monoclinic SmMo(BO<sub>3</sub>)<sub>2</sub> (space group C2/c) was studied in ML-HSE06 (remark: 4f levels left out), where its estimated bandgap equals 3.83 eV. Within ML-r2SCANh, Mn2ZnSe3 (space group Imm2) is found to have a formation energy of -0.98 eV per atom. the NaTa<sub>x</sub>Nb<sub>1−x</sub>O<sub>3</sub> (x = 0.25)/Sr<sub>x</sub>Pb<sub>1−x</sub>ZrO<sub>3</sub> (x = 0.5) heterojunction on PbSnO<sub>3</sub>(001) was studied in an ML model of a dielectric-dependent hybrid + spin-orbit coupling (remark: this method failed a lab check), where its conduction band offset ΔE<sub>c</sub> (positive if lower in NaTa<sub>0.25</sub>Nb<sub>0.75</sub>O<sub>3</sub>) equals 1.73 eV. Within ML-r2SCAN+rVV10, amorphous Si74H13Mo9B4 at 2.071 g/cm³ (remark: a learned potential made the glass) is found to have a formation energy relative to the pure elements of 0.20 eV per atom.